Surrogate-model predictions

compound	case	theory	migration barrier [eV]
4H-SiC	interstitial magnesium diffusion, charge state 0	ML-estimated DFT-r2SCAN	1.96